Estimates, from a fitted model

For each compound: ML-estimated band gap [eV]; ML-estimated formation enthalpy per atom [eV/atom]; ML-estimated thermal conductivity [W m⁻¹ K⁻¹]
CsEuGeS4 is 1.83 -1.40 1.17
orthorhombic Ba3PS7Sc (Pnma, orthorhombic) is 2.58 -1.88 0.89
silver scandium hafnium oxide AgScHfO4 is 3.74 -3.02 2.23
GaN0.99C0.01 is 3.33 -0.73 114
Bi4CdP2S10 is 1.54 -0.39 0.73
ordered Sr0.5Ca0.5Cd5As4 is 0.55 -0.43 1.54
Rb2Nb2BaSe10.96Te0.04 is 1.50 -0.97 0.56
cobalt iron oxide Co0.94Fe0.06O is 2.81 -1.29 7.5
BeAg2SiS4 is 3.54 -0.68 0.75
Se0.06Te0.94 is 0.38 -0.02 1.26
indium silver selenide InAg5Se4 is 0.85 -0.26 0.267
Sb2Se2.5S0.5 is 1.19 -0.26 0.88
CsNbMoO6 is 3.27 -2.42 1.36
Gd2O6SiZn is 6.03 -3.30 2.59
RbPtCu1.3Ag0.7S4 is 1.28 -0.53 0.85
potassium cesium copper fluoride K2CsCuF5 is 3.58 -2.65 1.15